Estimates, from a fitted model

Columns: ML-estimated bandgap [eV]; ML-estimated thermal conductivity [W/(m K)]; ML-estimated formation energy [eV/atom]; ML-estimated static dielectric constant
BaBiS2I is 1.7 0.52 -1.27 23.6
Sn0.1Ge0.9S is 1.5 1.07 -0.35 23.5
CsK4Ho2Ag3Te7 is 1.8 0.491 -1.12 10.9
KIn(IO3)4 is 4.2 1.07 -0.73 10.6
Ba3AuS4Cl is 2.2 0.75 -1.82 11.1
MgP2K4 is 1.4 1.50 -0.53 8.6
CuSiPS is 2.1 5.8 -0.46 10.2
Ca2NbGaO6 is 3.9 3.04 -3.03 24.8
Hg3S1.83O0.17I2 is 2.1 0.334 -0.33 14.4
CrSSb [F-43m, no. 216] is 0.40 3.70 -0.50 17.9
NaYSe2 is 3.2 3.12 -1.95 12.3
SrZnSnS4 is 2.9 1.19 -1.21 9.7
Al0.1B0.9N is 5.7 43.2 -1.31 6.8
MnTeAs is 0.8 3.66 -0.34 22.4
SrH4ReO6Cl is 3.6 1.27 -1.62 6.2
In2Co3Se2 is 0.40 2.16 -0.28 30.5
Sc0.1Zn2Ga0.9NO2 is 3.0 8.7 -1.48 9.5
K4Mn3Sb6S2O26 is 3.0 2.31 -1.86 9.3
K3Li3Sn6P10 is 1.4 1.66 -0.41 14.0
CoZnAsO5 is 2.8 3.09 -1.55 8.4
Al5Cr2H8N6O is 3.1 5.5 -0.95 7.4
Mg3TeO6 is 4.6 5.7 -2.47 9.2
EuZnSnS4 is 2.2 1.32 -1.24 10.7
CsYMgSe3 is 2.9 1.10 -1.83 10.6
Ba2CaMo0.95W0.05O6 is 2.7 2.47 -2.95 25.7
Na2PdSe3 is 1.2 1.24 -0.75 12.9
Ba3Dy1.97Y0.03P4Se16 is 2.2 0.72 -1.16 11.6
Mg0.18Zn0.82S is 3.8 5.6 -1.17 8.1
Rb4BaMn3Sb2Te9 is 1.0 0.52 -0.80 14.8
Zn0.2Hg0.8PAgS4 is 2.4 0.55 -0.35 12.6
CeMn3Cd4O12 is 1.9 2.00 -1.96 25.7